Output of a DFT surrogate (not first-principles results)

rhombohedral GaRbO2 (R-3m), at T = 300 K / ML-r²SCAN / median mean free path of heat-carrying phonons 13.0 nm
rhombohedral Bi2Te2S (R-3m) / ML-r2SCAN+rVV10 / bulk modulus 28 GPa
tetragonal Sc4BBi2 (I4/m) / ML-r²SCAN / second-order elastic constant C66 41.2 GPa
Ti4MnIn2Co4Cu2W3 (P1) / ML-r²SCAN / lowest-energy plasmon 16.3 eV
Li2SiO3(100)/La(111) interface / ML-r2SCAN+rVV10 / vertical distance across the interface 2.64 Å
tetragonal La6Mg12TaGe3Ru3Rh6 (P-4m2) / ML-r²SCAN / optical absorption per unit volume of a small spherical particle in water between 700 and 1350 nm 5.14 μm²/μm³
tetragonal Ga6IrLa (P4/mmm) / ML-r²SCAN / universal elastic anisotropy (A_U) 0.076
trigonal PCu2 (P-3m1) / ML-r²SCAN / energy by which FM order is favored over the best competing order 1 meV per magnetic atom
K4Ti4OCl12 (C2/m) / ML-r2SCAN+U+rVV10 shifted to the HSE06 gap / optical absorption coefficient for vertical transitions at a wavelength of 589 nm 0.6 per μm
MgZnTcIrO6 (P21/c) / ML-GGA-PBEsol / total magnetic moment per atom 0.000 Bohr magnetons per atom
TiNbAlIr (F-43m) / ML-r²SCAN / cohesive energy E_c including the spin-orbit interaction 5.93 eV atom⁻¹
SnIr2Zn5 (Immm) / ML-r²SCAN / minimum unscreened plasma energy over polarizations 4.14 eV
monoclinic Lu6Si4O17 (P2/c) / ML-r²SCAN / hole eff. mass (c direction) 5.0 m0
hexagonal InPtY (P-62m) / ML-r²SCAN / F_vib(50 K) 19.9 meV/atom
orthorhombic GaSr3Sb3 (Cmce) / ML-r2SCAN+rVV10 / cell volume per atom 33.6 Å³/atom
triclinic CuPdW2 (P1) / ML-r²SCAN / absolute spin polarisation at the Fermi level 2.3 %
monoclinic CoTiYN3 (C2/c) / ML-HSE06 / density 5.86 g/cm3
HSbP4O12 (P21) / ML-r2SCAN shifted to the HSE06 gap / threshold energy for direct absorption of 1 per micrometer 5.08 eV
orthorhombic WBaO3 (C2221) / ML-r2SCAN+U and PBEsol+U / max. longitudinal piezo coefficient d 1.3 pC/N
orthorhombic CuCoZr2 (Amm2) / ML-r²SCAN / E_coh 5.15 eV atom⁻¹
BiCuS2(001) [Pnma] deposited on PbI2(0001) [P63mc] [4H polytype] / ML-r2SCAN+rVV10 / interface dipole barrier 0.13 eV
trigonal Ga2Cr3TaN2 (P3m1) / ML-r²SCAN / wavelength of the dip in R(λ) 550 nm
orthorhombic Er3B11O21 (Pmma) / ML-r²SCAN / T_D derived from the average phonon frequency 1227 K
Mn2F7 (C2/m) / ML-r2SCAN+U shifted to the HSE06 gap / optical absorption coefficient for vertical transitions at a wavelength of 589 nm 0.0 per μm
orthorhombic CrBe3N4 (Pmn21) / ML-r²SCAN / estimated V(∂E_g^dir/∂V) -0.35 eV
SrTi2As2O (P4/mmm) / ML-r²SCAN / E_coh 5.06 eV atom⁻¹
Sr2YGaF5 (Cmc21) / ML-r²SCAN / F_vib(50 K) 35.5 meV/atom
Y3CuGa3 (C2/m) / ML-r²SCAN / Im ε_inter at ħω = 1 eV 35.3
rhombohedral SnCuSrBa (R3m) / ML-r2SCAN+rVV10 / wavelength of the dip in R(λ) 439 nm
monoclinic Pt4Co2Fe3 (C2/m) / ML-r²SCAN / resistivity–mean free path product along the worst axis 15.4 ×10⁻¹⁶ Ω m²
hexagonal Pt2Cu2YLa3 (P-6) / ML-r²SCAN / optical absorption per unit volume of a small spherical particle in water between 400 and 700 nm 24.0 μm²/μm³
rhombohedral IrZnBa2O6 (R-3m) / ML-r²SCAN / E_coh 4.97 eV atom⁻¹